# Estimates from a network trained on simulations for materials that may not exist (not first-principles results)

- Ba2LaF7 (P3m1): ML-DFT-r2SCAN hole mass parallel to the c-axis 9.8 m₀